Sc3BO6 (Cmc2_1)
functional: ML-r²SCAN+rVV10
bulk elastic modulus: 192 GPa

LiV4O10 (P1)
functional: ML-r²SCAN+U
bulk elastic modulus: 64 GPa